ML-r²SCAN+rVV10 gives amorphous Ge26Te30Se44 (remark: a learned potential made the glass) a modulus of elasticity in tension of 16.7 GPa.